ZrZn$_{2}$/Si(111) Schottky contact | ML-r²SCAN | interfacial energy 0.25 J m⁻²
NiAl/AlAs(001) Schottky contact | ML-r²SCAN | interfacial energy 1.41 J m⁻²
NbB$_{2}$/InP(110) Schottky contact | ML-r²SCAN | interfacial energy 1.22 J m⁻²
YC2 on diamond(111) | ML-r²SCAN | interfacial energy 2.89 J m⁻²
Ca5Si3 on 3C-SiC(110) | ML-r²SCAN | interfacial energy 1.83 J m⁻²
TiAl/CdSe(0001) Schottky contact | ML-r²SCAN | interfacial energy -0.04 J m⁻²
Ag3Sn on BeTe(110) | ML-r²SCAN | interfacial energy 0.66 J m⁻²
VRh on InGaAs2(001) | ML-r²SCAN | interfacial energy 0.51 J m⁻²
Ag$_{3}$Sn/GaN(10$\bar{1}$0) Schottky contact | ML-r²SCAN | interfacial energy 1.43 J m⁻²
YGa$_{2}$/InP(100) Schottky contact | ML-r²SCAN | interfacial energy -0.15 J m⁻²
ZrNi2Ga on ZnSe(001) | ML-r²SCAN | interfacial energy 0.00 J m⁻²
HfGa$_{3}$/Si(111) Schottky contact | ML-r²SCAN | interfacial energy 1.02 J m⁻²
Zr$_{5}$Pb$_{3}$/CdTe(001) Schottky contact | ML-r²SCAN | interfacial energy -0.05 J m⁻²
Mg on AlGaAs2(110) | ML-r²SCAN | interfacial energy -0.13 J m⁻²
LaGa$_{2}$/F-terminated diamond(110) Schottky contact | ML-r²SCAN | interfacial energy -4.24 J m⁻²
HfRh/ZnO(0001) Schottky contact | ML-r²SCAN | interfacial energy -3.39 J m⁻²
Ti$_{3}$Pt/Ge(100) Schottky contact | ML-r²SCAN | interfacial energy 0.22 J m⁻²
Pt$_{3}$In/AlGaN$_{2}$(000$\bar{1}$) Schottky contact | ML-r²SCAN | interfacial energy 1.40 J m⁻²
Li on ZnTe(110) | ML-r²SCAN | interfacial energy -3.66 J m⁻²
LuB$_{2}$/AlGaN$_{2}$(000$\bar{1}$) Schottky contact | ML-r²SCAN | interfacial energy -0.06 J m⁻²
LaPb$_{3}$/6H-SiC(0001) Schottky contact | ML-r²SCAN | interfacial energy 1.51 J m⁻²
FeNi3 on InGaAs2(110) | ML-r²SCAN | interfacial energy 1.39 J m⁻²
LaC$_{2}$/Si(100) Schottky contact | ML-r²SCAN | interfacial energy 0.17 J m⁻²
LaH$_{2}$/AlP(110) Schottky contact | ML-r²SCAN | interfacial energy -0.24 J m⁻²
AuPb2 on GaSb(110) | ML-r²SCAN | interfacial energy 0.48 J m⁻²
HfGa$_{2}$/4H-SiC(0001) Schottky contact | ML-r²SCAN | interfacial energy 1.82 J m⁻²
Sc$_{5}$Si$_{3}$/Si(110) Schottky contact, with B segregated at the interface | ML-r²SCAN | interfacial energy 0.59 J m⁻²
ScRh/GaSb(110) Schottky contact | ML-r²SCAN | interfacial energy 0.43 J m⁻²
VSi$_{2}$/3C-SiC(110) Schottky contact | ML-r²SCAN | interfacial energy 2.85 J m⁻²
Er$_{5}$Ga$_{3}$/Ga$_{2}$AsSb(110) Schottky contact | ML-r²SCAN | interfacial energy -0.95 J m⁻²
ZrIr$_{3}$/Si(100) Schottky contact | ML-r²SCAN | interfacial energy -0.20 J m⁻²
Mo$_{3}$Si/InAlP$_{2}$(001) Schottky contact | ML-r²SCAN | interfacial energy 1.08 J m⁻²